formula & symmetry & system & functional & remark & result \\
\hline
Mg4K4SbAs2N & P4mm & - & ML-r²SCAN+rVV10 & - & K0 33.2 GPa \\
NiPbF6 & R-3 & at 300 K & ML-r²SCAN+U & - & isotopically pure κph 5.8 W/m-K \\
Hf19C16As4 & P-3m1 & - & ML-r²SCAN & - & room-temperature resistivity 20.6 micro-ohm cm \\
Th6CsS9 & P-31m & (10-11) facet & ML-r²SCAN+rVV10 & - & E_surf 0.67 J/m2 \\
Zr3Mg2N5 & Cmmm & (110) facet & ML-RPBE & - & RPBE-calculated adsorption energy E_ads for OH -1.26 eV \\
Y3SbO6 & R-3 & - & ML-r²SCAN & without LO-TO splitting & ω_max(Γ) 603 cm-1 \\
Li7Ge12TaO30 & R3 & - & ML-r²SCANh & - & clamped-ion dielectric permittivity ε(∞) 3.35 \\
InCdCuSeF2 & Cc & - & ML-r²SCAN & - & electronic dielectric permittivity εel (r2SCAN meta-GGA) 7.28 \\